HfCo5B2 [Immm] | ML-DFT-r2SCAN | electrical resistivity at 300 K 28.0 micro-ohm cm
Fe30Co3Ir5 [P-4] | ML-DFT-r2SCAN | electrical resistivity at 300 K 19.5 micro-ohm cm
LaRh3P2 [P6/mmm] | ML-DFT-r2SCAN | electrical resistivity at 300 K 50 micro-ohm cm
MoSi [P-6m2] | ML-DFT-PBEsol | electrical resistivity at 300 K 15.5 micro-ohm cm
Fe2RuIr9 [P4/mmm] | ML-DFT-r2SCAN | electrical resistivity at 300 K 25.7 micro-ohm cm
Tc5C4O [R-3m] | ML-DFT-r2SCAN | electrical resistivity at 300 K 20.9 micro-ohm cm
MgNi2Ti [Fm-3m] | ML-DFT-r2SCAN | electrical resistivity at 300 K 18.2 micro-ohm cm
Co2RuZn [Fm-3m] | ML-DFT-PBEsol | electrical resistivity at 300 K 16.2 micro-ohm cm
Sc7Sn4Te7S7 [R3m] | ML-DFT-r2SCAN | electrical resistivity at 300 K 94 micro-ohm cm
AgNi4 [I4/m] | ML-DFT-r2SCAN | electrical resistivity at 300 K 4.7 micro-ohm cm
Ti6Pd7Bi16 [Fm-3m] | ML-DFT-r2SCAN | electrical resistivity at 300 K 144 micro-ohm cm
Y4NS3 [Cmmm] | ML-DFT-PBEsol | electrical resistivity at 300 K 29.9 micro-ohm cm
MgCuSb [F-43m] | ML-DFT-r2SCAN | electrical resistivity at 300 K 22.4 micro-ohm cm
Ho4Mg8In9Ga3 [P6/mmm] | ML-DFT-r2SCAN | electrical resistivity at 300 K 29.6 micro-ohm cm
HfAg3 [I4/mmm] | ML-DFT-r2SCAN | electrical resistivity at 300 K 15.1 micro-ohm cm
AcFeTh2N5 [Cmmm] | ML-DFT-r2SCAN | electrical resistivity at 300 K 88 micro-ohm cm
NbC [P-62m] | ML-PBEsol with spin–orbit coupling | electrical resistivity at 300 K 24.7 micro-ohm cm
BaSi3Rh2Au5 [I4/mmm] | ML-DFT-r2SCAN | electrical resistivity at 300 K 28.9 micro-ohm cm
FeIrSn [F-43m] | ML-DFT-r2SCAN | electrical resistivity at 300 K 25.5 micro-ohm cm
CaZr12Al3Te [P-3] | ML-DFT-PBEsol | electrical resistivity at 300 K 137 micro-ohm cm
Zr2S [P-3m1] | ML-PBEsol with spin–orbit coupling | electrical resistivity at 300 K 30.5 micro-ohm cm
Sc2Au3O5 [Cmc2_1] | ML-DFT-r2SCAN | electrical resistivity at 300 K 39.5 micro-ohm cm
ReIr3 [P6_3/mmc] | ML-PBEsol with spin–orbit coupling | electrical resistivity at 300 K 22.4 micro-ohm cm
Mg2Co2Ge [P4/mbm] | ML-DFT-r2SCAN | electrical resistivity at 300 K 48 micro-ohm cm
CuZn4 [I4/m] | ML-DFT-r2SCAN | electrical resistivity at 300 K 4.9 micro-ohm cm
Ho2Hg3Pd3 [Pmmm] | ML-DFT-r2SCAN | electrical resistivity at 300 K 19.8 micro-ohm cm
Sr8Sc3Zn2Au10 [P-4m2] | ML-DFT-r2SCAN | electrical resistivity at 300 K 63 micro-ohm cm
LiY4Th2Zr4 [C2] | ML-DFT-r2SCAN | electrical resistivity at 300 K 141 micro-ohm cm
MnFeGe2 [Pm-3n] | ML-DFT-r2SCAN | electrical resistivity at 300 K 58 micro-ohm cm
Ho3Rh9Sn3Ge2 [C2] | ML-DFT-r2SCAN | electrical resistivity at 300 K 64 micro-ohm cm
AgRh3Be16Zn4 [P-43m] | ML-DFT-PBEsol | electrical resistivity at 300 K 20.8 micro-ohm cm
HoCo3B2 [P6/mmm] | ML-DFT-r2SCAN | electrical resistivity at 300 K 18.1 micro-ohm cm